Q: What does ML-r2SCAN+rVV10 give for I-42d ZnSnSb2(101) on P21/m ZrSe3(001) (remark: this method failed a lab check)?
A: The work of separation is 0.29 J/m².